Estimated by a model fitted to DFT

Compound	Method	Remark	W_sep [J/m^2]
Li(110) deposited on ScNi2(111)	estimated r²SCAN+rVV10	-	2.24
I4/mmm Pt2Si(112) on P-43m Cu3TaSe4(110)	estimated r²SCAN+rVV10	this method failed a lab check: work of separation	1.12
MgO2H2(0001) deposited on KLaTe2(0001)	estimated r²SCAN+rVV10	-	0.4
Ni3N(11-21) deposited on Au(111)	estimated r²SCAN+rVV10	-	2.88
Zr(10-10) deposited on NiAs(10-11)	estimated r²SCAN+rVV10	-	4.01
MgAl2O4(110) deposited on NaCl(100)	estimated r²SCAN+rVV10	-	0.65
ScB12(110) deposited on RuAl(110)	estimated r²SCAN+rVV10	-	4.76
F-43m LiZnP(110) on Cc Ga2Se3(010)	estimated r²SCAN+rVV10	-	1.15
YMg(100) deposited on Co2Si(001)	estimated r²SCAN+rVV10	-	3.82
Si3Ge(110) [diamond structure (100)] deposited on TmN(100)	estimated r²SCAN+rVV10	-	1.92
P4/mmm Sr2Nb5O9(001) on I41/a BaWO4(001)	estimated r²SCAN+rVV10	this method failed a lab check: work of separation	1.31
Pt(111) deposited on IrF3(10-14)	estimated r²SCAN+rVV10	this method failed a lab check: work of separation	2.21
R-3m PtCoO2(01-12) on Pm-3m PrHg(110)	estimated r²SCAN+rVV10	-	2.77
Y2C3(110) deposited on BaMoO3(110)	estimated r²SCAN+rVV10	-	2.43
PtSi(101) deposited on Ba2ZnBi2(011)	estimated r²SCAN+rVV10	this method failed a lab check: work of separation	1.81
TaC(100) deposited on SrMg(100)	estimated r²SCAN+rVV10	-	1.65